Surrogate-model predictions for known or invented materials (not simulated directly):

With an ML model of a dielectric-dependent hybrid + SOC, we obtain for SrSnO3/LaSc0.75Y0.25O3 on SrHf0.5Sn0.5O3(001) (remark: this method failed a lab check) a conduction band discontinuity ΔE_c (positive if higher in LaSc0.75Y0.25O3) of 2.75 eV.